{"compound": "CaNi2P2", "space_group": "P-3m1", "method": "ML-r2SCAN", "bulk modulus [GPa]": 109}
{"compound": "Ti5Ga3Cu6SiNi3", "space_group": "C2/m", "method": "ML-r2SCAN", "bulk modulus [GPa]": 160}
{"compound": "Y2Nb2PbSnB6", "space_group": "P3m1", "method": "ML-r2SCAN", "bulk modulus [GPa]": 134}
{"compound": "C9H11ClRb2O", "space_group": "P-1", "method": "ML-r²SCAN+rVV10", "bulk modulus [GPa]": 14}
{"compound": "Sr8AuRh4", "space_group": "R-3m", "method": "ML-r²SCAN+rVV10", "bulk modulus [GPa]": 33}
{"compound": "Co3CuGaAl3Ge8N16", "space_group": "P1", "method": "ML-r2SCAN", "bulk modulus [GPa]": 193}
{"compound": "Y2Ni2IrRh3", "space_group": "P-4", "method": "ML-r2SCAN", "bulk modulus [GPa]": 174}
{"compound": "HoHfPd", "space_group": "Imma", "method": "ML-r2SCAN", "bulk modulus [GPa]": 103}
{"compound": "ErNi4Ir", "space_group": "I-4", "method": "ML-r2SCAN", "bulk modulus [GPa]": 187}
{"compound": "NbGaAlSi", "space_group": "P-42m", "method": "ML-r2SCAN", "bulk modulus [GPa]": 137}
{"compound": "Cs3CeY2Se6", "space_group": "Pccn", "method": "ML-r²SCAN+rVV10", "bulk modulus [GPa]": 37}
{"compound": "La2CaSnN", "space_group": "P4/mmm", "method": "ML-r2SCAN", "bulk modulus [GPa]": 70}